Estimated by a model fitted to DFT

estimated r2SCAN+rVV10 predicts that the orthorhombic ZrGe2 (021)/fcc Pd (111) interface has an interface separation energy of 3.35 J/m².

estimated r2SCAN+rVV10 gives P43212 Y2Ge2O7(001) on I4/mmm Na2HgO2(001) an interface separation energy of 0.88 J/m².

estimated r2SCAN+rVV10 gives the hexagonal TaB2 (10-11)/C15 YRh2 (110) interface an interface separation energy of 3.66 J/m².

estimated r2SCAN+rVV10 gives the rock-salt PaN (100)/D022 NbGa3 (001) interface an interface separation energy of 2.36 J/m².

estimated r2SCAN+rVV10 predicts that P6/mmm ThNi2(0001) on Cmcm YGe(010) has an interface separation energy of 3.29 J/m².

estimated r2SCAN+rVV10 predicts that the cubic NiAl (110)/rhombohedral KHoS2 (0001) interface (remark: this method failed a lab check: work of separation) has an interface separation energy of 0.32 J/m².

estimated r2SCAN+rVV10 gives Pnma Sr2Si(100) on P63mc GaN(10-10) an interface separation energy of 1.59 J/m².

estimated r2SCAN+rVV10 predicts that the hexagonal Co (10-10)/cubic NaCl (100) interface (remark: this method failed a lab check: work of separation) has an interface separation energy of 0.84 J/m².

estimated r2SCAN+rVV10 gives the cubic YSb (100)/rhombohedral Ni3S2 (10-11) interface an interface separation energy of 1.15 J/m².

estimated r2SCAN+rVV10 predicts that the orthorhombic FeAl6 (001)/trigonal Ta2C (0001) interface has an interface separation energy of 4.23 J/m².

estimated r2SCAN+rVV10 predicts that the orthorhombic antiperovskite Ba3GeO (010)/rhombohedral BaTiF6 (10-10) interface has an interface separation energy of 0.9 J/m².

estimated r2SCAN+rVV10 gives Fd-3m LaNi2(110) on Cmc21 Si2N2O(110) (remark: this method failed a lab check: work of separation) an interface separation energy of 2.86 J/m².

estimated r2SCAN+rVV10 gives Pm-3m NbIr3(111) on Pm-3m LiTl(110) an interface separation energy of 2.87 J/m².

estimated r2SCAN+rVV10 predicts that the orthorhombic Pt2Ge3 (100)/zircon-type TbVO4 (100) interface (remark: this method failed a lab check: work of separation) has an interface separation energy of 1.12 J/m².

estimated r2SCAN+rVV10 predicts that the hexagonal BN (0001)/trigonal CaCd2Sb2 (10-11) interface has an interface separation energy of 0.27 J/m².

estimated r2SCAN+rVV10 gives the fcc Ag (111)/orthorhombic TiGe2 (010) interface an interface separation energy of 1.97 J/m².

estimated r2SCAN+rVV10 gives P63/mmc Zr(10-10) on Cmcm CaTi2O4(021) an interface separation energy of 3.37 J/m².

estimated r2SCAN+rVV10 gives Fm-3m Al(110) on Pnma ZrPtGe(001) an interface separation energy of 3.3 J/m².

estimated r2SCAN+rVV10 predicts that the cubic LaS (100)/orthorhombic Si2N2O (010) interface (remark: this method failed a lab check: work of separation) has an interface separation energy of 1.9 J/m².

estimated r2SCAN+rVV10 gives the half-Heusler DyNiSb (100)/cubic CsBr (110) interface an interface separation energy of 0.67 J/m².

estimated r2SCAN+rVV10 gives Pm-3m CsPbF3(110) on Fm-3m BaSe(100) an interface separation energy of 0.43 J/m².

estimated r2SCAN+rVV10 predicts that the orthorhombic Y3Ge5 (010)/rhombohedral Bi4Se3 (0001) interface has an interface separation energy of 0.69 J/m².

estimated r2SCAN+rVV10 predicts that the CsCl-type TbZn (110)/cubic ScF3 (110) interface (remark: this method failed a lab check: work of separation) has an interface separation energy of 0.9 J/m².

estimated r2SCAN+rVV10 gives the OsO2 (110) (rutile type)–Re (0001) interface (remark: this method has passed no lab check, and failed one on pairs that react) a work of interfacial separation per unit area of 2.9 J/m².